These calculated values have been blurred a little, so none is exact.

What does approximate r²SCAN give for the metastable transition level above valence band (+1/0) of a germanium–oxygen divacancy (V_{Ge}–V_{O}) in tetragonal germanium oxide (remark: the host may rearrange around v_Ge–v_O(+1); v_Ge–v_O can rearrange into a lower defect)? about 0.17 eV.
When the sulfur-oxygen pair (S_{O}–O_{i}) in monoclinic gallia is treated with approximate HSE06, the metastable transition level above valence band (-1/-2) is about 2.9 eV.
Q: What is the approximate r²SCAN metastable transition level above valence band (+1/0) for the nitrogen-oxygen pair (N_{As}–O_{As}) in gallium(III) arsenide (GaAs)? A: 0.3 eV.
For a system consisting of Ga on Al's site in α-Al2O3 (R-3c) (remark: some electrons of Ga_Al(-2) may be the host's own), the approximate HSE06 metastable transition level above valence band (-1/-2) is 7.53 eV.
For the zinc-vacancy pair (Zn_{Ga}–V_{As}) in gallium(III) arsenide (GaAs) (remark: the host may rearrange around Zn_Ga–v_As(-2)), approximate r²SCAN gives the metastable transition level above valence band (-1/-2) as about 0.93 eV.
For a zirconium substitutional on lanthanum in hexagonal lanthanum(III) oxide (remark: a level of Zr_La(0) may be missing), the approximate PBE0 metastable transition level above valence band (+1/0) is 5.4 eV.
We consider the germanium-silicon pair (Ge_{Si}–Si_{i}) in elemental silicon (Si), for which the approximate HSE06 metastable transition level above valence band (+2/+1) is about 0.5 eV.
In approximate r²SCAN, the metastable transition level above valence band (+2/+1) associated with the magnesium-vacancy pair (Mg_{Ga}–V_{P}) in gallium(III) phosphide (GaP) is about 0.00 eV.
Approximate HSE06 metastable transition level above valence band (-2/-3) for the carbon-nitrogen pair (C_{O}–N_{O}) in monoclinic zirconium oxide (remark: a level of C_O–N_O may be missing): 3.34 eV.
Entry for the carbon-sulfur pair (C_{O}–S_{O}) in β-gallia (No. 12): approximate HSE06 metastable transition level above valence band (+1/0) = about 1.9 eV.
Checked the approximate r²SCAN metastable transition level above valence band (0/-1) for the silicon-tin pair (Si_{C}–Sn_{C}) in carbon (C) (No. 227) and got 3.78 eV.
With approximate HSE06, the metastable transition level above valence band (+1/0) for P on Si's site next to interstitial H in zinc-blende SiGe (F-43m, an ordered alloy) is 0.41 eV.
For Fe on Ga's site next to S on O's site in β-Ga2O3 (C2/m), the metastable transition level above valence band (+1/0) expected from approximate r²SCAN is 1.38 eV.
